| formula | symmetry | theory | plasma frequency [eV] |
|---|---|---|---|
| LaAu4Zn6 | P-6m2 | ML-r2SCAN meta-GGA | 5.2 |
| Pt17Ge9 | Amm2 | ML-r2SCAN meta-GGA | 3.0 |
| FeAgGe<sub>2</sub> | #62 | ML-r2SCAN meta-GGA | 2.5 |
| Ni3AuP8 | R-3 | ML-r2SCAN meta-GGA | 2.8 |